Machine-learning estimates, not calculations

Pbca HfO₂(010)/I4/mmm Ca₂ZnN₂(001) stack
functional: surrogate r²SCAN+rVV10
work of separation (WoS): 1.6 J/m^2

Pm3̄m TlBr(110)/P2₁3 ZrOS(100) stack
functional: surrogate r²SCAN+rVV10
work of separation (WoS): 1.2 J/m^2

Pnma NdScO3(001) on R-3m CaCN2(11-20)
functional: surrogate r²SCAN+rVV10
work of separation (WoS): 1.4 J/m^2

I4̄2d CuGaS₂(110)/F4̄3m AlSb(110) stack
functional: surrogate r²SCAN+rVV10
work of separation (WoS): 0.6 J/m^2

Fd3̄m YIr₂(110)/P2₁/c Bi₂O₃(101̄) stack
functional: surrogate r²SCAN+rVV10
remark: this method failed a lab check: work of separation
work of separation (WoS): 1.7 J/m^2

Pm-3m VRh3(111) on P-3m1 HfTe2(0001)
functional: surrogate r²SCAN+rVV10
work of separation (WoS): 1.3 J/m^2

Fm3̄m Ir(100)/Fm3̄m K₂SnCl₆(100) stack
functional: surrogate r²SCAN+rVV10
remark: this method failed a lab check: work of separation
work of separation (WoS): 0.5 J/m^2

Fddd TiSi2(001) on I4/mmm SrGa4(101)
functional: surrogate r²SCAN+rVV10
work of separation (WoS): 2 J/m^2

Pm3̄m YPd₃(110)/I4̄2d AgAlSe₂(101) stack
functional: surrogate r²SCAN+rVV10
remark: this method failed a lab check: work of separation
work of separation (WoS): 1.7 J/m^2

P6₃/mmc Nb₂GaC(0001)/P6₃/mcm Zr₅Al₃C(0001) stack
functional: surrogate r²SCAN+rVV10
work of separation (WoS): 4.3 J/m^2

P63/mmc Co(10-10) on P-3m1 SrMg2Sb2(0001)
functional: surrogate r²SCAN+rVV10
remark: this method failed a lab check: work of separation
work of separation (WoS): 1.9 J/m^2

Pm3̄m NiAl(110)/P4/nmm NaMgAs(101) stack
functional: surrogate r²SCAN+rVV10
remark: this method failed a lab check: work of separation
work of separation (WoS): 1 J/m^2